Estimated by a model fitted to DFT

According to ML-HSE, an Y substitutional on Ga adjacent to a C substitutional on N in wurtzite gallium nitride has a binding energy (positive if they attract) (C_N(+3) + Y_Ga(0) + 2 h⁺ → C_N–Y_Ga(+5)) of 0.85 eV.
According to ML-predicted HSE, a Hf-on-O antisite defect adjacent to a Ba substitutional on Hf in monoclinic hafnium oxide has a binding energy (positive if they attract) (Ba_Hf(-2) + Hf_O(-1) → Ba_Hf–Hf_O(-3)) of 0.59 eV.
According to ML-estimated HSE, the Fe interstitial adjacent to a Ga substitutional on Al in corundum (alumina) has a binding energy (positive if they attract) (Fermi level at the valence band's top) of -0.06 eV.
According to ML-predicted HSE, a Zn substitutional on Ga adjacent to a Fe substitutional on Ga in zinc-blende gallium antimonide (space group F-43m) has a binding energy (positive if they attract) (Fe_Ga(-1) + Zn_Ga(-1) + 2 h⁺ → Fe_Ga–Zn_Ga(0)) of 0.02 eV.
At the ML-predicted HSE level, a Na substitutional on Hf adjacent to an As substitutional on Hf in ordered Hf0.5Zr0.5O2 (space group Pc) (an ordered alloy) shows a binding energy (positive if they attract) (between neutral defects) of 3.61 eV.
According to surrogate HSE, the Cr interstitial adjacent to a substitutional As dopant in c-silicon has a binding energy (positive if they attract) (As_Si(+1) + Cr_i(0) → As_Si–Cr_i(+1)) of 0.11 eV.
According to ML-estimated HSE, the Cr interstitial adjacent to an O substitutional on N in 2H-aluminum nitride has a binding energy (positive if they attract) (O_N(+1) + Cr_i(0) → O_N–Cr_i(+1)) of 0.5 eV.
At the ML-HSE level, Cu on Si's site next to interstitial Cu in alpha-quartz SiO2 (space group P3221) shows a binding energy (positive if they attract) (between neutral defects) of 7.75 eV.
According to surrogate HSE, the vanadium interstitial adjacent to a Zr substitutional on Ga in β-gallium oxide has a binding energy (positive if they attract) (Zr_Ga(+1) + vanadium_i(+2) → Zr_Ga–vanadium_i(+3)) of -0.8 eV.
At the estimated HSE level, a Sn substitutional on B adjacent to a F substitutional on As in cubic boron arsenide shows a binding energy (positive if they attract) (Fermi level at the conduction band's bottom) of 2.88 eV.
According to estimated HSE, a Si substitutional on Ce adjacent to a Sc substitutional on Ce in ceria (CeO2) (space group Fm-3m) has a binding energy (positive if they attract) (Sc_Ce(0) + Si_Ce(+1) → Sc_Ce–Si_Ce(+1)) of 0.69 eV.
At the ML-estimated HSE level, the N interstitial adjacent to a substitutional Nb dopant in diamond-cubic germanium (space group Fd-3m) shows a binding energy (positive if they attract) (Nb_Ge(+1) + N_i(-1) → Nb_Ge–N_i(0)) of 1.27 eV.